formula & symmetry & system & theory & IP [eV] \\
\hline
monoclinic CoBi$_3$S$_6$ & P2$_1$/m, #11 & (201) facet, from the bulk band edges & ML-r2SCAN+rVV10 & 5.35 \\
V4Bi2O & I4/mmm & (103) surface, from the bulk band edges & ML-HSE & 4.28 \\
Y4HfNb2O12 & C2/m & (10-1) surface, from the bulk band edges & ML-HSE & 4.06 \\
Ra3SrS4 & P4/mmm & (110) surface, from the bulk band edges & ML-r2SCAN+rVV10 & 4.50 \\
C28H26Sn2N4O10 & P-1 & (110) surface, from the bulk band edges & ML-r2SCAN+rVV10 & 6.00 \\
orthorhombic potassium thioantimonate & - & (100) facet, from the bulk band edges & ML-HSE & 5.70 \\
BaCuTaS₄ (103) surface & P2₁/m & from the bulk band edges & ML-r2SCAN+rVV10 & 5.46 \\
orthorhombic Rb$_2$Se$_5$ & P2$_1$2$_1$2$_1$, #19 & (100) facet, from the bulk band edges & ML-HSE & 4.98 \\